Surrogate-model predictions

the cubic MgO (100)/monoclinic ZnWO$_{4}$ (010) interface was studied in estimated r2SCAN+rVV10, where its ideal work of separation (W$_{sep}$) equals 0.6 J/m².
Within estimated r2SCAN+rVV10, the cubic Rh (111)/cubic ZnS (110) interface (remark: this method failed a lab check: work of separation) is found to have an ideal work of separation (W$_{sep}$) of 1.8 J/m².
C2/m In2Ge2O7(010) on I4/mmm Sr4As2O(001) was studied in estimated r2SCAN+rVV10, where its ideal work of separation (W$_{sep}$) equals 2 J/m².
Within estimated r2SCAN+rVV10, the hexagonal MgB$_{2}$ (10$\bar{1}$0)/tetragonal TaO$_{2}$ (101) interface is found to have an ideal work of separation (W$_{sep}$) of 3.1 J/m².